Surrogate-model predictions

α-quartz SiO$_{2}$, migration of the C interstitial, 2+ charge state; ML-DFT-HSE06; migration barrier 1.71 eV
sapphire (Al$_{2}$O$_{3}$), C-Sn pair (C$_\text{O}$–Sn$_\text{Al}$); estimated DFT-HSE06; binding energy of the complex (Fermi energy at the valence band edge, isolated defects minus complex) -3.04 eV
4H-SiC, Ga-In pair (Ga$_\text{Si}$–In$_\text{C}$); estimated DFT-HSE06; binding energy of the complex (neutral defects, isolated defects minus complex) 1.71 eV
β-Si$_{3}$N$_{4}$, O interstitial paired with the vanadium interstitial; ML-estimated DFT-HSE06; binding energy of the complex (neutral defects, isolated defects minus complex) 4.33 eV
wurtzite AlN, W-N pair (W$_\text{Al}$–N$_\text{i}$); estimated DFT-HSE06; binding energy of the complex (Fermi energy at the valence band edge, isolated defects minus complex) -2.35 eV
monoclinic HfO$_{2}$ (space group P2$_{1}$/c, monoclinic), Fe-Ni pair (Fe$_\text{Hf}$–Ni$_\text{i}$); ML-DFT-HSE06; binding energy of the complex (Fe$_\text{Hf}$ (q = -1) + Ni$_\text{i}$ (q = 0) ⇌ (Fe$_\text{Hf}$–Ni$_\text{i}$) (q = -1), isolated defects minus complex) 1.22 eV
tetragonal rutile SnO$_{2}$, Ba-Cu pair (Ba$_\text{Sn}$–Cu$_\text{i}$); ML-DFT-HSE06; binding energy of the complex (Ba$_\text{Sn}$ (q = -2) + Cu$_\text{i}$ (q = +2) ⇌ (Ba$_\text{Sn}$–Cu$_\text{i}$) (q = 0), isolated defects minus complex) 2.12 eV
monoclinic ZrO2 (space group P21/c), Ag on Zr's site next to Ca on Zr's site; estimated DFT-HSE06 (remark: shallow levels aren't counted); acceptor level (0/-1) above E$_{v}$ 0.86 eV
tungstenite (WS$_{2}$) (space group P6$_{3}$/mmc, hexagonal), O-Fe pair (O$_\text{S}$–Fe$_\text{i}$); ML-DFT-HSE06; binding energy of the complex (O$_\text{S}$ (q = 0) + Fe$_\text{i}$ (q = 0) ⇌ (O$_\text{S}$–Fe$_\text{i}$) (q = 0), isolated defects minus complex) 0.11 eV
rutile (TiO$_{2}$), Br-Be pair (Br$_\text{O}$–Be$_\text{i}$); ML-predicted DFT-HSE06; binding energy of the complex (Fermi level at the host's own trapped hole's level, isolated defects minus complex) -0.18 eV
wurtzite BeO, migration of the Zr interstitial, 2+ charge state; estimated DFT-HSE06; migration barrier 1.67 eV
wurtzite ZnO, vacancy-F pair (Va$_\text{O}$–F$_\text{i}$); estimated DFT-HSE06; binding energy of the complex (Va$_\text{O}$ (q = 0) + F$_\text{i}$ (q = -1) ⇌ (Va$_\text{O}$–F$_\text{i}$) (q = -1), isolated defects minus complex) 0.65 eV
beta-Ga2O3 (space group C2/m), Se on O's site next to interstitial Li; ML-DFT-HSE06; binding energy of the complex (Se$_\text{O}$ (q = +2) + Li$_\text{i}$ (q = +1) ⇌ (Se$_\text{O}$–Li$_\text{i}$) (q = +3), isolated defects minus complex) -0.45 eV
A-type La$_{2}$O$_{3}$, Al-In pair (Al$_\text{La}$–In$_\text{La}$); ML-DFT-HSE06; binding energy of the complex (neutral defects, isolated defects minus complex) 0.23 eV
sinoite (Si$_{2}$N$_{2}$O), F-Y pair (F$_\text{O}$–Y$_\text{Si}$); ML-predicted DFT-HSE06 (remark: shallow levels aren't counted); transition level (0/-2) below E$_{c}$ 1.78 eV
bixbyite In$_{2}$O$_{3}$ (space group Ia$\bar{3}$, cubic), W-Cl pair (W$_\text{In}$–Cl$_\text{i}$); estimated DFT-HSE06 (remark: shallow levels aren't counted); transition level (+4/+3) above E$_{v}$ 2.12 eV